A fitted model's guesses for possibly hypothetical materials (not calculations).

1. SrMn2(PO4)2 (space group P-1, triclinic): ML-r2SCAN+U predicted min. direct gap 4.10 eV
2. Ag4HfSe4 (space group I-42m, tetragonal): ML-HSE06 predicted min. direct gap 2.33 eV
3. Nd14O20Se (space group P-3): ML-r2SCAN (remark: 4f levels left out) predicted min. direct gap 3.50 eV
4. TaSb3O7 (space group P-1, triclinic): ML-r2SCAN+rVV10 predicted min. direct gap 2.94 eV
5. ZnSn2SiO5 (space group P-1, triclinic): ML-HSE06 predicted min. direct gap 2.84 eV
6. Ba3MgO4 (space group Pbcm, orthorhombic): ML-HSE06 predicted min. direct gap 4.23 eV
7. Ag2BeSiS4 (space group I-42m): ML-HSE06 predicted min. direct gap 2.93 eV
8. Y3CuTiS7 (space group P63, hexagonal): ML-r2SCAN predicted min. direct gap 1.08 eV
9. K3Sr2BiS6 (space group C2/m, monoclinic): ML-r2SCAN predicted min. direct gap 1.35 eV
10. LiV2O4 (space group R-3m): ML-HSE06 predicted min. direct gap 1.56 eV
11. PtTe2O8 (space group P2): ML-HSE06 predicted min. direct gap 2.51 eV
12. InP6H21C18N12 (space group P21/m, monoclinic): ML-r2SCAN+rVV10 predicted min. direct gap 3.29 eV